ML estimates for known or invented materials (not calculations)

ML-HSE06 + spin-orbit coupling predicts that In0.3125Ga0.6875As0.1875Sb0.8125/InAs on AlAs0.75Sb0.25(001) (remark: this method failed a lab check) has an electron barrier from the first layer into the second of -0.72 eV.
ML-DFT-r2SCAN gives ZnHf2B2 (Cmmm) a shear modulus of 136 GPa.
ML-r2SCAN+rVV10 predicts that an Ag(111) coating on SnO2(110) (remark: this method failed a lab check) has a work of separation of 1.28 J/m².
ML-GW (G₀W₀@r2SCAN) predicts that Pb7HfO16 (Pmn2_1) has a predicted band gap of 0.94 eV.